Learned estimates of DFT results for possibly hypothetical materials (not first-principles results):

Q: What does ML-r2SCAN+rVV10 give for K₂In₄O₇ (#162)?
A: The shear modulus is 45.2 GPa.